Estimates, from a fitted model

Er2CS; ML-estimated rigidity; 78 GPa